Pt3PdTe8 (C2/m)
functional: ML-DFT (r2SCAN)
reflectivity (650 nm): 66 %

PtGaZr (Imma)
functional: ML-DFT (r2SCAN)
energy of cohesion: 5.7 eV per atom